# Estimates from a network trained on simulations for possibly hypothetical materials (not first-principles results)

With ML-r2SCAN, we obtain for SmN (Fm-3m, No. 225) a vm of 4.10 km s⁻¹.